Surrogate-model predictions for real and hypothetical materials.

ML-r²SCAN+rVV10 with HSE06 band edges run on LiH (100) (Fm3̄m)/KBr (100) (Fm3̄m), fit 2 finished: valence band step from KBr to LiH = 1.81 eV
ML-r²SCAN with HSE06 band edges run on Li₄GeO₄ (Cmcm), point defect Hᵢ, in the growth that favours it most (remark: further charges may be stable) finished: formation energy for EF in the middle of the band gap = 1.22 eV
ML-r²SCAN+rVV10 run on Pnnm Ti2Se(100) on Cmcm ZrSi2(010), fit 2 (remark: this method failed a lab check) finished: ideal work of separation = 3.47 J/m^2
ML-HSE06 run on SrBaZnS₃ (Pnma) finished: formation energy = -1.86 eV per atom
ML-r2SCAN run on Ba₃Pt₃Al₈ (C2/m) finished: formation energy = -0.68 eV per atom
ML-r2SCAN run on Ta₂Au₃(1 0 5) surface (I4/mmm) finished: WF = 4.80 eV
ML-r²SCAN+rVV10 run on glassy Al₂O₃-ZrO₂-MgO (molar ratio 28.2:42.3:29.5) (remark: a learned potential made the glass) finished: dens. = 4.04 g/cm³
ML-r²SCAN+rVV10 run on Mg4TeS3 (Pmn21) finished: formation energy = -1.49 eV per atom
ML-r2SCAN run on La3PuAl3Ge2Ir (P3m1) finished: unscreened plasma frequency = 1.42 eV
ML-r2SCAN run on ordered Ti₇Al₂.₅In₀.₅ZnSn₃ (Immm) finished: unscreened plasma frequency = 2.39 eV
ML-r2SCAN run on La₂Al (P6₃/mmc), Al and La on each other's sites, charge: 0 finished: E_f (close antisite pair) = 1.43 eV
ML-r2SCAN run on In6CrO12 (R-3), (11-20) surface, from the bulk band edges finished: ionization potential (IP) = 5.92 eV